Surrogate-model predictions

We ran surrogate r²SCAN+rVV10 on Ti2O (01-11) (P-3m1) deposited on CdF2 (110) (Fm-3m) (remark: this method failed a lab check: work of separation) and found that its work of separation is 2.3 J/m².